Predictions of a model fitted to DFT for possibly hypothetical materials:

| Compound | Symmetry | Method | Elastic constant (C44) [GPa] |
|---|---|---|---|
| AlRuAuTa | F4̄3m | ML-r²SCAN | 80.7 |
| GaTaSrSeO₈ | P2₁ | ML-r²SCAN | 51.2 |
| Na₅NBr₂ | Immm | ML-r²SCAN | 9.8 |
| BaSr11Fe8O24 | Cm | ML-r2SCAN+U and HSE06 | 58.9 |
| Ta6IrW | I4/mmm | ML-r²SCAN | 100.7 |
| ScHfPt6 | P4/mmm | ML-r²SCAN | 131.7 |
| Zn3In2Ni2Ag10Sn | P-6m2 | ML-r²SCAN | 22.9 |
| Ga₂CuS₄ | I4̄2m | ML-r2SCAN and HSE06 | 33.6 |
| AlAu₆Si | I4̄2m | ML-r²SCAN | 24.7 |
| Pt₃Pd₃Ir₃NiCa₃O₂₂ | P3̄1c | ML-r2SCAN+U | 42.2 |
| Al₂Cu₂Te₃O | P2 | ML-r2SCAN+rVV10 and r2SCAN | 28.2 |
| C₁₀B₁₀Br₈N₂Ge | P1̄ | ML-r2SCAN+rVV10 | 7.9 |